Mn4Sn2MoIr2 (C2221) by ML-r²SCAN => formation enthalpy -0.20 eV atom⁻¹
TaBeB (P-6m2), (11-20) surface by ML-BEEF-vdW, on RPBE's structures => energy of adsorption Ead of nitrogen at the BEEF-vdW level -2.00 eV